tetragonal Ga2Te5(100)/tetragonal BaTiO3(110) interface / ML-r2SCAN+rVV10 with HSE06 band edges / Ev(film) - Ev(substrate) 1.3 eV
In2Ac2Se in R-3m, no. 166 / ML-rev-vdW-DF2 / E_f -1.1 eV atom⁻¹
amorphous Co0.6Sc0.4O1.2 on GaN / ML-r2SCAN with hybrid band edges (remark: a learned potential made the glass; this method failed a lab check) / Ec(insulator) - Ec(semiconductor) 1.2 eV
HgGa4As4Se in Cm, temperature: 300 / ML-r²SCAN / Tr(κL)/3 of the isotopically pure material at 300 K (BTE, r2SCAN functional) 4 W/m-K
RaSb2Te4(1 0 -1) surface in C2/m, no. 12 / ML-r2SCAN+rVV10 / valence band maximum below the vacuum level 4.7 eV
anti-K2NiF4-type Bi2Ca4O(1 0 1) surface, from the bulk band edges / ML-HSE / valence band maximum below the vacuum level 3.0 eV
single-layer Bi2Se3/Ru(11-20) interface / ML-r2SCAN+rVV10 / unrelaxed work of separation W_sep 5.0 J m⁻²
AlIn2As3 in C2/m, no. 12 / ML-r2SCAN+rVV10 / Tr(κL)/3 of the isotopically pure material at 300 K (BTE, r2SCAN functional) 11 W/m-K
Au2Pd6Cr(0 2 1) surface in Ibam, no. 72 / ML-r2SCAN+rVV10 / electron work function 5.0 eV
single-layer MoS2/VSe2 interface / ML-r2SCAN+rVV10 with HSE06 band edges (remark: this method failed a lab check) / n-type Schottky barrier height 1.0 eV
PuWO6 in R-3 / ML-r2SCAN+U (remark: without LO-TO splitting) / highest optical phonon frequency at Γ 919 cm-1
amorphous La0.6P0.4O1.9 on 3C-SiC / ML-r2SCAN with hybrid band edges (remark: a learned potential made the glass; this method failed a lab check) / Ec(insulator) - Ec(semiconductor) 3.6 eV
Ce6SiS4 in Cmcm, no. 63 / ML-r2SCAN, quasi-harmonic to first order / αV/3 at 300 K (r2SCAN) 11 ppm/K
MgB2C14 in Cmmm, no. 65 / ML-r2SCAN, quasi-harmonic to first order / αV/3 at 300 K (r2SCAN) 4 ppm/K
WMgLaNaO6 in C2/m, no. 12 / ML-r2SCAN and HSE06 / total (electronic + ionic) dielectric constant 24
Co(Cl) alloy at 400 K / ML-r²SCAN / GB segregation free energy -1.3 eV